Neural-network predictions (not calculations):

monoclinic potassium lithium plutonium chloride KLiPuCl5 (space group C2/c) / ML-r²SCAN+U+rVV10 / hole mass 27 m_e
fcc Zn, Ge as a dilute alloying solute / ML-r2SCAN / heat of solution from its element 0.7 eV
non-crystalline Si0.56B0.36Zr0.08Ox / ML-r2SCAN (remark: a learned potential made the glass) / static dielectric constant 4.3
bcc Na (110)/tetragonal ThOTe (001) junction / ML-r²SCAN+rVV10 (remark: this method failed a lab check) / work of separation 0.6 J/m²
non-crystalline Ge-Ta-O-N (cation ratio Ge:Ta = 57:43, N/(N+O) = 0.21) / ML-HSE06 (remark: a learned potential made the glass) / estimated gap with tail states 3.6 eV
monoclinic lanthanum molybdenum oxide La3MoO6 (space group P2_1/c), Y atom occupying a La lattice site, in the growth regime where the defect forms most readily / ML-r²SCAN with HSE06 band edges (remark: further charges may be stable) / formation energy with Fermi level in mid gap 0.2 eV
non-crystalline Zr0.56Sr0.44Ox / ML-r2SCAN (remark: a learned potential made the glass) / static dielectric constant 18
(3-1-21)-oriented rhombohedral PRhS surface (space group R3), from the bulk band edges / ML-HSE06 / ionization energy 6.2 eV
(100)-oriented monoclinic HfMg2S3Se surface (space group P2_1) / ML-r²SCAN+U / ionization energy 6.5 eV
orthorhombic sodium copper arsenide Na2CuAs (space group Cmcm), As self-interstitial / ML-r²SCAN with HSE06 band edges (remark: further charges may be stable) / transition level above valence band (+1/0) 0.3 eV
TiGa2TeO8 (space group Cmmm) / ML-r²SCAN+U / hole mass 1.7 m_e
maricite-type AgMgO4V, Sr atom occupying an Ag lattice site / ML-HSE06 (remark: further charges may be stable) / transition level above valence band (+1/0) 2.7 eV
tetragonal YRu4Sn3 intermetallic (space group I4/mmm) / ML-r2SCAN / shear modulus 89 GPa
orthorhombic Li15Nb8Pd2Si6 (space group Pmc2_1) / ML-r2SCAN / plasma frequency 2.2 eV
1L-ZrS2 in contact with ZrSiTe / ML-r²SCAN+rVV10 / unrelaxed work of separation 0.3 J/m²
C17H15BrO3 (space group P-1) / ML-r²SCAN+rVV10 / mean electron effective mass 8 m_e